Estimates, from a fitted model

# ML-estimated lattice constant a [Å]
Fm-3m KLaH4, 5.623
P-62m GdSnRu, 7.41
F-43m Ce4Pd0.3Pt0.7Cd, 13.38
I4/mmm CePd1.712P0.3As1.7, 4.282
Pm$\bar{3}$m Al$_{0.6}$Zr$_{0.4}$Os, 4.645
P4/mmm Ba$_{2}$La$_{2}$Ti$_{2}$Cr$_{2}$O$_{11}$, 3.983
P4/nmm KCaBi, 5.757
Im$\bar{3}$ SmRu$_{4}$Bi$_{12}$, 9.60
Fm-3m Li0.78As0.6Se2.22, 8.26
Fm$\bar{3}$m Cs$_{2}$YAgBr$_{6}$, 11.59
P6$_{3}$/mmc Br$_{0.01}$N$_{0.99}$, 5.804
Pm$\bar{3}$m Cs$_{3}$BrO, 5.535
Pm-3m Cu0.64Ge0.36Mn3N0.86, 4.126
P6$_{3}$/mmc LaNi$_{5}$Ge, 4.783
Pm$\bar{3}$m Fe$_{0.066}$In$_{0.594}$Mn$_{0.906}$Au$_{0.434}$, 4.824
Im$\bar{3}$m Mo$_{3}$Sb$_{3.32}$Te$_{3.68}$, 9.76
P6_3/mmc CoPr2V3, 6.97
I4$_{1}$/amd Lu$_{0.1}$Y$_{0.9}$AsO$_{4}$, 7.21
R$\bar{3}$c CrSbO$_{3}$, 5.603
Fm$\bar{3}$m Ce$_{3}$HfO$_{8}$, 5.410
F$\bar{4}$3m YIrBi, 7.41
R$\bar{3}$m CsScS$_{2}$, 3.875
I4$_{1}$32 La$_{3}$RhBr$_{3}$, 12.69
Fd$\bar{3}$m MnZn$_{2}$O$_{4}$, 8.76